Surrogate-model predictions

With ML-predicted HSE06, we obtain for Ba on Zr's site next to interstitial N in monoclinic ZrO2 (P21/c) a charge-conserving binding energy for Ba_Zr(-2) + N_i(+2) → Ba_Zr–N_i(0) of 1.58 eV.

With estimated HSE06, we obtain for an empty N lattice site next to interstitial Cl in wurtzite GaN (P63mc) an energy lowering upon pairing, v_N(+1) + Cl_i(-1) → v_N–Cl_i(0) of 2.24 eV.

With ML-estimated HSE06, we obtain for the Be_B-Nb_B pair in cubic BN a defect-pair binding energy for Be_B(-1) + Nb_B(+1) → Be_B–Nb_B(0) of 0.92 eV.

With surrogate HSE06, we obtain for Se on O's site next to Ti on Ga's site in beta-Ga2O3 a binding energy for Se_O(0) + Ti_Ga(+1) → Se_O–Ti_Ga(+1) of -0.17 eV.

With ML-HSE06, we obtain for Bi at a site normally held by Ge directly beside an interstitial Cr atom in germanium a neutral binding energy of 0.21 eV.

With ML-predicted HSE06, we obtain for substitutional La on the In sublattice paired with a vacancy on the O site in bixbyite In2O3 a binding energy when E_F lies at the host's own trapped hole's level of -0.14 eV.

Calculations on substitutional Se on the S sublattice next to Zr replacing a Mo atom in bulk 2H-MoS2 with ML-HSE06 yield an association energy for Se_S(0) + Zr_Mo(-2) → Se_S–Zr_Mo(-2) of -0.06 eV.

Calculations on Ti on Al's site next to interstitial Cu in alpha-Al2O3 with ML-predicted HSE06 yield a Fermi-level-dependent binding energy at the conduction band's bottom of 0.59 eV.

Calculations on As in place of one Si atom next to an extra, interstitial Cr atom in diamond cubic Si (Fd-3m) with ML-estimated HSE06 yield a binding energy (positive if they attract) (As_Si(+1) + Cr_i(0) → As_Si–Cr_i(+1)) of 0.11 eV.

With ML-HSE06, we obtain for the 1NN complex of F substituting for O with Sb substituting for Ti in rutile (TiO2) a charge-neutral pair binding energy of 0.12 eV.

Calculations on a chromium interstitial next to an extra, interstitial hydrogen atom in HfZrO4 (Pc) (an ordered alloy) with ML-predicted HSE06 yield a binding energy (positive if they attract) (Cr_i(+3) + H_i(+1) → Cr_i–H_i(+4)) of -0.33 eV.

With ML-estimated HSE06, we obtain for Mg on C's site next to Zn on C's site in diamond (C) a binding energy in the neutral charge state of 6.73 eV.

With surrogate HSE06, we obtain for the nearest-neighbour pair of the C-on-O substitution and Fe at a site normally held by Si in α-quartz SiO2 an energy lowering upon pairing, C_O(-2) + Fe_Si(-1) → C_O–Fe_Si(-3) of -1.35 eV.

Calculations on a complex of Br at a site normally held by Si and F on the Si sublattice at nearest-neighbour separation in 4H-SiC with ML-HSE06 yield a binding energy of the neutral pair of 2.28 eV.

Calculations on a complex of an extra H atom between lattice sites and a single Ge atom replacing Zr at nearest-neighbour separation in ZrSiO4 (I41/amd) with ML-estimated HSE06 yield a defect-pair binding energy for Ge_Zr(0) + H_i(+1) → Ge_Zr–H_i(+1) of 0.44 eV.

With ML-HSE06, we obtain for a complex of carbon in place of one oxygen atom and an O_i interstitial in hexagonal La2O3 (P-3m1) a binding energy (positive if they attract) (C_O(+4) + O_i(-2) → C_O–O_i(+2)) of 3.27 eV.